## trigonal Ag$_2$F$_{12}$FeNi$_2$Y in P-31c
ML-r²SCAN+U results
transverse acoustic velocity: 1.92 km/s

## monoclinic Al$_2$Bi$_6$Mn$_7$ in Pc
ML-DFT-r2SCAN results
universal elastic anisotropy index: 0.31

## Mg5Zn4 in C2/m
ML-DFT-r2SCAN results
abs. cross section per particle volume (small sphere in water, 700–1350 nm): 2.27 μm²/μm³

## rhombohedral AuInLa$_4$Ni$_2$ in R-3m
ML-DFT-r2SCAN results
E$_{coh}$ with spin-orbit coupling: 4.21 eV per atom

## triclinic C$_{18}$N$_2$Na$_{14}$O$_4$ in P-1
ML-r²SCAN+rVV10 results
energy of the next conduction band above the lowest one: 0.13 eV

## tetragonal Cl$_7$Na$_2$RbSn$_2$ in P-4
ML-r²SCAN+rVV10 results
predicted band gap including spin-orbit coupling: 3.08 eV

## orthorhombic O$_4$SeSr in Cmcm, T/K = 300
ML-DFT-r2SCAN results
median free path ℓ of the phonons that carry heat: 14.8 nm

## hexagonal BC$_3$Ga$_3$ in P6$_3$/mmc
ML-r²SCAN + SOC results
α (VB spin splitting): 0.0000 eV Å